Please note that all values here are machine-learned estimates of the indicated method's results, not actual calculations or measurements. Some random noise has been added.

Applied to the (Re_Ge + Sb_Si) complex in zincblende SiGe (F-43m, ordered arrangement of the alloy atoms), ML-predicted hybrid DFT (HSE06) gives the pair binding energy (neutral defects, energy cost of separating the pair) as 1.43 eV.
The interfacial dopant segregation energy obtained with ML-predicted DFT (r2SCAN) for one Mn atom in an interstitial position at the ZrW$_{2}$/Si(110) interface (remark: an idealized interface) is -2.4 eV.
The value we adopt for the ML-predicted DFT (r2SCAN) dopant segregation energy (positive if the dopant prefers the semiconductor interior to every interface site) of Zr at an interstitial site at an interface site in the Os (hcp)/Ge(100) stack (remark: an idealized interface) is -3.4 eV.
The work of separation that ML-predicted DFT (r2SCAN) assigns to the interface between In(101) and MgB$_{2}$(10$\bar{1}$1) (aluminium diboride type) containing 3.0 atoms of H per square nanometre (remark: not checked against measurements) is 0.8 J/m2.
The relaxed separation work that ML-predicted DFT (r2SCAN) assigns to the Os(0001)-on-C-ended WC(0001) (tungsten carbide type) interface carrying 4.6e14 C atoms per square centimetre (remark: not checked against measurements) is 3.65 J/m2.
Within the ML-predicted hybrid DFT (HSE06) approximation, the pairing energy for neutral pair from neutral constituents (positive = bound) for the C-Nb pair (Cᵢ–Nbᵢ) in TeZn takes the value 3.8 eV.
Using ML-predicted hybrid DFT (HSE06), we find that the binding energy of the complex for neutral pair from neutral constituents (energy released on pairing) for interstitial Nb next to interstitial vanadium in diamond cubic Si (Fd-3m) is about 1.3 eV.
Applied to P on Si's site next to interstitial Mn in zinc-blende SiGe (F-43m, an ordered alloy), ML-predicted hybrid DFT (HSE06) gives the Eb (isolated defects minus complex) for neutral pair from neutral constituents as about 0.7 eV.
Modelling an extra vanadium atom between lattice sites attached to a vacancy with three Ge on neighbouring lattice sites in diamond cubic Si with ML-predicted hybrid DFT (HSE06), one finds that the sequential binding energy (energy with which the preformed neutral cluster holds one further neutral interstitial) is about 2.97 eV.
The short answer is that the ML-predicted hybrid DFT (HSE06) binding energy (positive if they attract) (between neutral defects) for a phosphorus–oxygen defect pair (P_Ge–O_i) in zincblende Si0.5Ge0.5 (an ordered alloy) is about 0.5 eV.
The ML-predicted DFT (r2SCAN) data give the dopant segregation energy (best interface site relative to the semiconductor interior, negative if the interface is preferred) for the Zr_i defect in the interfacial region of Zn/Si(110) (remark: an idealized interface) as -2.1 eV.
